ML-DFT-r2SCAN gives Tl2AgCrS4 in C2/c a second-order elastic constant C11 of 44 GPa.
ML-r²SCAN+rVV10 shifted to the HSE06 gap gives Ce3K2Cs4Br6Cl12 in C2/m, No. 12 a direct-transition absorption onset at α = 1 × 10⁴ cm⁻¹ of 2.63 eV.
ML-r²SCAN+rVV10 with HSE06 band edges gives Imm2 Cu2GeTe3(010) on P4/nmm SrTiN2(001) (remark: this method failed a lab check) an EF − Ev at the interface of 0.65 eV.
ML-r²SCAN with HSE06 band edges gives interstitial H in MgZn2N2 in P-3m1 (in the growth that favours it most) (remark: further charges may be stable) a defect formation energy ΔHD,q (q = +1, EF = EV) of 0.01 eV.